* Fe3NiSb6O18 (space group I4_1/acd): ML-r2SCAN+U estimated E_gap 0.43 eV
* Ta6As4OsPd4 (space group I-42m): ML-HSE06 estimated E_gap 0.07 eV
* C10H18ZnN2O8 (space group P21/c): ML-r2SCAN+rVV10 hole effective mass mp* 6.4 m₀
* SrCa2LaTe4(10-3) (space group P2/m): ML-RPBE OH adsorption energy using the revised PBE functional of Hammer, Hansen and Nørskov -1.31 eV